Here, Tl2Si2S5 has an ML-estimated band gap of 3.57 electron-volts.
Here, SrAu3I2Br9 has an ML-estimated volume per atom of 33 Å³.
Here, potassium lanthanum tetraphosphate has an ML-estimated static dielectric constant ε(0) of 7.3.
Here, ScNi2Ge has an ML-estimated volume per atom of 13.7 Å³.
Here, IrTe5 has an ML-estimated ΔH_f of -0.18 eV/atom.
Here, C2Cl7 has an ML-estimated melting point of 127 kelvin.
Here, Ta2Fe2O7 has an ML-estimated melting point of 1695 kelvin.
Here, SrCu2As0.99Sb1.01 has an ML-estimated Debye temperature of 260 K.